Estimates, from a fitted model

Just to confirm, the room-temperature ML-estimated shear modulus of RbLa2Hg4Cd13 is 21 GPa. Just to confirm, the room-temperature ML-estimated shear modulus of Gd2ZnGe2 is 48 GPa. Just to confirm, the room-temperature ML-estimated shear modulus of hexagonal Cr2PN (P6_3/mmc) is 130 GPa.